Surrogate-model predictions

Crystal & Functional & Remark & Work of separation [J/m²] \\
\hline
TlBiTe₂(0001) with a Ru(0001) overlayer & estimated r²SCAN+rVV10 & this method failed a lab check: work of separation & 0.98 \\
La(001)–W-ended WC(0001) interface & estimated r²SCAN+rVV10 & this method has passed no lab check, and failed one on pairs that react & 2.72 \\